Machine-learning estimates, not calculations

When a nearest-neighbor pair of W substituting for In and a Ta_In substitution in In0.5Ga0.5As, with In and Ga in alternate (001) planes (the real alloy is mostly random) is calculated with ML-estimated HSE06 (remark: shallow levels aren't counted), the E_C − ε(+3/+2) is 0.55 eV. When Fe on Ga's site next to interstitial C in β-Ga2O3 is calculated with ML-estimated HSE06, the binding energy of the complex formed via Fe_Ga(0) + C_i(0) → Fe_Ga–C_i(0) is 0.51 eV. We ran ML-estimated HSE06 on As on the O site paired with Sn in place of one Al atom in sapphire (Al2O3) (remark: shallow levels aren't counted) and found that its +1/0 thermodynamic level (from VBM) is 2.85 eV. When the Mn interstitial immediately neighbouring a single Si interstitial in diamond cubic Si (space group Fd-3m) is calculated with ML-HSE06, the binding energy at E_F = mid-gap is 2.13 eV. When interstitially diffusing Sb [-1] in SnO (space group P4/nmm) (tetragonal) is calculated with estimated r2SCAN, the migration barrier is 0.89 eV. We ran ML-estimated r2SCAN on Ba on In moving with a neighbouring V_In, q = -4 in zinc-blende InP and found that its long-range migration barrier is 2.17 eV. We ran ML-predicted HSE06 on the Re_B-Cu_i complex in cubic BN (remark: shallow levels aren't counted) and found that its thermodynamic +4/+3 level above the valence band is 0.07 eV. When W at a site normally held by Ti in the first coordination shell of a single Fe atom replacing Ti in rutile TiO2 is calculated with surrogate HSE06, the complex binding energy for total charge -1 is 0.15 eV. We ran ML-predicted HSE06 on a missing W atom beside Li in place of one W atom in 2H-WSe2 (space group P63/mmc) and found that its charge-conserving binding energy for Li_W(0) + v_W(0) → Li_W–v_W(0) is 2.17 eV. When Mn on Zr's site next to Si on Zr's site in monoclinic ZrO2 (space group P21/c) is calculated with surrogate HSE06, the binding energy (positive if they attract) (between neutral defects) is 0.32 eV. We ran surrogate HSE06 on the nearest-neighbour configuration of Ga occupying one Al site and Ta substituting for Al in zinc-blende AlAs and found that its binding energy (attraction positive) for Ga_Al(0) + Ta_Al(+2) → Ga_Al–Ta_Al(+2) is 0.02 eV. We ran surrogate HSE06 on the Br_N-Hf_Si pair in β-Si3N4 (space group P63/m) and found that its stabilization energy of the pair in Br_N(0) + Hf_Si(0) → Br_N–Hf_Si(0) is 0.91 eV. When interstitial F paired with the P_O substitutional defect at nearest-neighbour distance in monoclinic HfO2 is calculated with estimated HSE06, the binding energy (Fermi level at mid-gap) is 0.99 eV. We ran estimated HSE06 on a complex of tantalum at a carbon site and a hydrogen atom at an interstitial site in 4H-SiC and found that its binding energy when E_F lies at mid-gap is 1.03 eV. When Ge_Cd–V_Cd pair [0] in CdTe (space group F-43m) (zinc-blende) is calculated with surrogate r2SCAN, the diffusion barrier is 1.71 eV. We ran surrogate HSE06 on F substituting for O immediately neighbouring I at a site normally held by O in InGaZnO4 (space group P2/m) (an ordered alloy) and found that its pair binding energy at total charge +2 is -0.08 eV.